YSc2ZnAgTe6 [P-1] by ML-HSE06 -> predicted direct band gap 1.35 eV
W₂SnMg₄O₁₂ [R3̄] by ML-r2SCAN shifted to the HSE06 gap -> direct absorption coefficient at 589 nm 0.0 per μm
Zn₂ThSi₂ [P4/nmm] by ML-r2SCAN -> Debye temperature 306 K
BiCo₆La₁₂ [Im3̄] by ML-r2SCAN -> maximum spin moment within an atomic sphere 1.06 μ_B
Rh₂V₅Ti [I4mm] by ML-r2SCAN -> elastic tensor component C33 348 GPa
Ga₃Ni₁₂Hf [I4/mmm] by ML-r2SCAN -> Debye temperature 441 K
NpBa₂CsO₅ [Immm] by ML-HSE06 -> refractive index n 1.90
Rh(001)/Ta-ended tungsten carbide-structured TaN(101̄1) by ML-r2SCAN+rVV10 (remark: this method failed a lab check) -> contact angle (CA) 35 deg
Sr2SeI2 [I4/mmm] by ML-r2SCAN -> elastic tensor component C33 45 GPa
ZnPt₆Ba₂Ge [C2/m] by ML-r2SCAN -> width of the photon-energy range with hyperbolic dispersion 0.000 eV
HfLaIn [P-62c] by ML-r2SCAN -> Drude plasma energy (maximum over directions) 2.74 eV
Ni₈Cu₄Ga₂Zn₂La [P4/mmm] by ML-r2SCAN -> Young modulus 132 GPa
olivine-type Mg₂SiSe₄ by ML-r2SCAN -> highest polar longitudinal optical phonon frequency 462 1/cm
InYb₃S [Pm3̄m] by ML-r2SCAN -> reflectance at a wavelength of 650 nm 42.4 %
In₂Sc₂MgTe₆S₂ [P2₁/m] by ML-r2SCAN + SOC -> CB spin-splitting coefficient α 0.0000 eV Å
Na2Ti4Te4Ir2O7 [P4/mmm] by ML-r2SCAN+rVV10 -> largest atomic magnetic moment 0.182 μ_B